Rough figures, taken from calculations and perturbed at random

- fluorite CaF2, F vacancy next to a F vacancy: approximate HSE06 pair binding energy at total charge -1 0.66 eV